Estimates, from a fitted model

The ML-estimated band gap E_g shown by Bi0.9Sb0.1MnVO5 is 1.98 eV.
We study Al0.7In0.3N, whose ML-estimated high-frequency permittivity is 4.24.
The ML-estimated coefficient of thermal conductivity exhibited by Ru2Br3Cl3 is 0.81 W/(m K).
RbTaTe5Ge is known to have a room-temperature ML-estimated average volume per atom of 31 Å³.